Machine-learning estimates for known or invented materials (not simulated directly)

crystal; space group; case; method; remark; result
film of largely disordered Ba3Nb on Al2O3; -; -; ML-r²SCAN; a learned potential made the glass; unrelaxed work of separation 2.9 J/m²
Rh2Mg3; P4/nmm; -; ML-r²SCAN; -; formation energy -0.4 eV/atom
RbGe3Se3; Pnma; Rb vacancy; ML-r2SCAN+rVV10 with HSE06 band edges; further charges may be stable; transition level above valence band (0/-1) 0.2 eV
TlSnGaS4; Pna21; (100) surface, from the bulk band edges; ML-r2SCAN+rVV10; -; ionization potential 6.3 eV
Pb4TeSe3; Cmmm; -; ML-r2SCAN and r2SCAN+rVV10; -; electronic permittivity 19
Sm3KO5; P212121; evaluated at temperature T = 300 K; ML-r²SCAN; -; isotopically pure lattice thermal conductivity 2.3 W/(m K)
NpCoO2(ScO3); P21/c; -; ML-r2SCAN+U; -; predicted band gap 1.7 eV
Ca6Si2O; P21/c; Zn on Si's site; ML-r2SCAN with HSE06 band edges; further charges may be stable; transition level above valence band (0/-1) 0.4 eV
melt-quenched amorphous Hf-doped SnO2 (12 cation % Hf); -; -; ML-r2SCAN+rVV10; a learned potential made the glass; density 6.9 g/cm³
MoPd2O6; P-1; (01-1) slab, from the bulk band edges; ML-HSE; -; ionization potential 8.0 eV
orthorhombic ZrPtGe(001)/SiO2(101) (I-42d) interface; -; -; ML-r2SCAN+rVV10 with HSE06 band edges; this method failed a lab check; electron barrier 3.1 eV
Sn3Ti on amorphous HfO2 with 7 O/nm² between them; -; -; ML-r²SCAN; "a learned potential made the glass; this method failed a lab check"; effective work function 4.3 eV